A fitted model's guesses for known or invented materials (not simulated directly).

When ZrAl8Ge7 in R-3m is calculated with ML-r2SCAN meta-GGA, the vibrational free energy (298 K) is -5 meV/atom.